Estimates from a network trained on simulations for possibly hypothetical materials.

crystal  method  electron barrier [eV]
Pd (111)–valentinite-structured Sb2O3 (100) interface  ML-r2SCAN+rVV10 with HSE06 band edges  1.61
Pd (001)–rutile-structured ZnF2 (110) interface  ML-r2SCAN+rVV10 with HSE06 band edges  1.85
Ir(111) on NaTaO3(010) (orthorhombic perovskite structure)  ML-r2SCAN+rVV10 with HSE06 band edges  0.99
Al (001)–orthorhombic perovskite-structured YAlO3 (010) interface  ML-r2SCAN+rVV10 with HSE06 band edges  3.20
Ag (111)–lithium niobate-structured LiTaO3 (11−20) interface  ML-r2SCAN+rVV10 with HSE06 band edges  1.24
Ta (110)–lithium niobate-structured LiNbO3 (11−20) interface  ML-r2SCAN+rVV10 with HSE06 band edges  0.77
V (110)–orthorhombic perovskite-structured CaTiO3 (001) interface  ML-r2SCAN+rVV10 with HSE06 band edges  -0.03
Ru (0001)–rock salt-structured KBr (001) interface  ML-r2SCAN+rVV10 with HSE06 band edges  2.16
Rh (001)–orthorhombic perovskite-structured LaScO3 (010) interface  ML-r2SCAN+rVV10 with HSE06 band edges  3.37
CuZn (110)–scheelite-structured PbWO4 (101) interface  ML-r2SCAN+rVV10 with HSE06 band edges  1.96
La (001)–antifluorite-structured Li2O (111) interface  ML-r2SCAN+rVV10 with HSE06 band edges  3.12
Nb (110)–K2NiF4-structured Sr2TiO4 (001) interface  ML-r2SCAN+rVV10 with HSE06 band edges  -0.28
Cr (110)–zabuyelite-structured Li2CO3 (001) interface  ML-r2SCAN+rVV10 with HSE06 band edges  3.15
Cr (110)–β-NaFeO2-structured LiGaO2 (100) interface  ML-r2SCAN+rVV10 with HSE06 band edges  1.10
Tl(0001) on NaTaO3(001) (orthorhombic perovskite structure)  ML-r2SCAN+rVV10 with HSE06 band edges  0.10
Rh (001)–Ca-terminated orthorhombic perovskite-structured CaTiO3 (010) interface  ML-r2SCAN+rVV10 with HSE06 band edges  1.25
RuAl (110)–In2O3 (110) (bixbyite type) interface  ML-r2SCAN+rVV10 with HSE06 band edges  -0.36
Cr (110)–rock salt-structured BaO (001) interface  ML-r2SCAN+rVV10 with HSE06 band edges  0.50
V (110)–fluorite-structured ThO2 (111) interface  ML-r2SCAN+rVV10 with HSE06 band edges  1.57
Os (0001)–zinc blende-structured BP (110) interface  ML-r2SCAN+rVV10 with HSE06 band edges  1.38
TiAl(101) on KCl(110) (rock salt structure)  ML-r2SCAN+rVV10 with HSE06 band edges  1.62
Pb(111) on CaTiO3(001) (orthorhombic perovskite structure)  ML-r2SCAN+rVV10 with HSE06 band edges  0.29
Rh (001)–orthorhombic perovskite-structured LaScO3 (100) interface  ML-r2SCAN+rVV10 with HSE06 band edges  2.67
CuZn(110) on AlF3(10−10) (rhombohedral trifluoride structure)  ML-r2SCAN+rVV10 with HSE06 band edges  2.45